{"compound": "Cu5Ge2S7", "space_group": "No. 5", "method": "ML-r²SCAN+rVV10", "predicted bandgap energy [eV]": 0.00}
{"compound": "film of Cu(111) on NbC(001)", "method": "ML-r²SCAN+rVV10", "remark": "this method failed a lab check", "separation work [J/m²]": 2.38}
{"compound": "Cu2O7Sn2", "space_group": "No. 227", "method": "ML-r²SCAN+U", "remark": "without LO-TO splitting", "top zone-centre optical mode [1/cm]": 722}
{"compound": "Cs6Rb3Cu2Mo3S6O30", "space_group": "P-3", "method": "ML-r²SCAN+U+rVV10 and PBEsol+U", "electronic part of the relative permittivity (ε_el)": 3.00}
{"compound": "P-Ti-Ge-La-O glass (cation ratio P:Ti:Ge:La = 66:22:7:5)", "method": "ML-r²SCAN+rVV10", "remark": "a learned potential made the glass", "E [GPa]": 61}
{"compound": "BaTiO3/LaAl0.25Sc0.75O3 on SrTiO3(001)", "method": "an ML model of a dielectric-dependent hybrid with spin–orbit coupling", "remark": "this method failed a lab check", "conduction band step from BaTiO3 to LaAl0.25Sc0.75O3 [eV]": 2.87}
{"compound": "H9C10O2", "space_group": "No. 160", "method": "ML-r²SCAN+rVV10", "effective hole mass [m_0]": 6.4}
{"compound": "B0.6Ca0.4Te1.11N0.12/GaN insulator-semiconductor interface", "method": "ML-r²SCAN with hybrid band edges", "remark": "a learned potential made the glass; this method failed a lab check", "electron injection barrier [eV]": 1.28}
{"compound": "Ge/Al0.1875Ga0.8125As0.3125P0.6875 on In0.5Al0.5As(001)", "method": "ML-HSE06 with spin–orbit coupling", "remark": "this method failed a lab check", "conduction band step from Ge to Al0.1875Ga0.8125As0.3125P0.6875 [eV]": 0.29}
{"compound": "F6LiRbSb", "space_group": "No. 163", "method": "ML-r²SCAN", "electron effective mass m* [m_0]": 3.3}
{"compound": "CaHfO8Ta2", "space_group": "No. 15", "method": "ML-r²SCAN", "ε_s": 18.3}
{"compound": "GeRh5 (11-1) surface", "space_group": "No. 12", "method": "ML-r²SCAN", "surface energy σ [J/m²]": 2.03}
{"compound": "Al2Ga9Sn15Ta35", "space_group": "No. 63", "method": "ML-r²SCAN", "predicted bandgap energy [eV]": 0.00}
{"compound": "PdSn2 (112) surface", "space_group": "No. 142", "method": "ML-r²SCAN", "vacuum work function [eV]": 4.37}
{"compound": "I-42d CaGeN2(110) with a Fm-3m BaF2(110) overlayer", "method": "ML-r²SCAN+rVV10", "remark": "this method failed a lab check", "ideal work of separation (W_sep) [J/m²]": 0.83}
{"compound": "I4/mcm BaTe2(112)/P42/mnm MgSb2O6(001), lattice match 2", "method": "ML-r²SCAN+rVV10 with HSE06 band edges", "valence band step from MgSb2O6 to BaTe2 [eV]": 2.73}
{"compound": "Pb-doped Ta2O5 glass (24 cation % Pb)", "method": "ML-r²SCAN", "remark": "a learned potential made the glass", "static dielectric constant": 20.4}
{"compound": "Fm-3m Pd(111)/P4/nmm NdSF(001) Schottky contact", "method": "ML-r²SCAN+rVV10 with HSE06 band edges", "remark": "this method failed a lab check; 4f levels left out", "electron Schottky barrier [eV]": 0.06}
{"compound": "SiO2–crystalline HfW interface", "method": "ML-r²SCAN", "remark": "a learned potential made the glass; this method failed a lab check", "effective metal work function [eV]": 3.85}
{"compound": "Lu0.6Si0.4O1.7/Si3Ge insulator-semiconductor interface", "method": "ML-r²SCAN with hybrid band edges", "remark": "a learned potential made the glass; this method failed a lab check", "electron injection barrier [eV]": 2.41}
{"compound": "tetragonal AgBe2AlS4", "space_group": "I-42m", "system": "Ag on the Be site", "method": "ML-DD-RSH-CAM", "remark": "further charges may be stable", "transition level ε(+/0) measured from the VBM [eV]": 0.32}
{"compound": "AuN4PdRe2", "space_group": "No. 164", "method": "ML-r²SCAN", "predicted bandgap energy [eV]": 0.00}
{"compound": "CaBi2Nb2O9", "space_group": "Cmc21", "system": "Ca vacancy, in the growth that favours it most", "method": "ML-r²SCAN with HSE06 band edges", "remark": "further charges may be stable", "energy of defect formation with the Fermi level at the gap centre [eV]": 1.24}
{"compound": "I4/mmm ZrH2(101)/R-3m LaCuO2(01-12) Schottky contact", "method": "ML-r²SCAN+rVV10 with HSE06 band edges", "remark": "this method failed a lab check", "electron Schottky barrier [eV]": 1.10}